ML estimates for known or invented materials (not simulated directly).

Q: What does ML-r2SCAN+rVV10 give for AgZnGaTe3 in Cc?
A: The hole mass is 0.46 m_e.

Q: What does ML-DFT-r2SCAN give for NaBaBSe3 in C2/m?
A: The hole mass is 0.92 m_e.

Q: What does ML-r2SCAN, averaged at 300 K, over all directions give for ScOF in Pnma?
A: The mean hole mass is 2.02 mₑ.

Task: estimate the ML-r2SCAN+U result for V6Mo3As2O29 in P-1.
Answer: hole mass 7.8 m_e

Q: What does ML-DFT-r2SCAN give for Hf2Be2AlF15 in P-4n2?
A: The hole mass is 15.0 m_e.

Q: What does ML-DFT-r2SCAN give for RuSSe in P21/c?
A: The hole mass is 0.97 m_e.

Task: estimate the ML-DFT-r2SCAN result for LaMg2NbN4 in Pmn2_1.
Answer: hole mass 2.01 m_e

Q: What does ML-DFT-r2SCAN give for Re3O4Br in P21/c?
A: The hole mass is 10.4 m_e.

Task: estimate the ML-r2SCAN+rVV10 result for B3H10NI in P2_1/m.
Answer: hole mass 4.9 m_e

Task: estimate the ML-r2SCAN+rVV10 result for Ag(BF4)F2 in P-1.
Answer: hole mass 6.7 m_e

Q: What does ML-DFT-r2SCAN give for BaMo2O7 in Pbcm?
A: The hole mass is 4.1 m_e.

Q: What does ML-r2SCAN+rVV10 give for Nb2N6H10O in P2_1/c?
A: The hole mass is 3.7 m_e.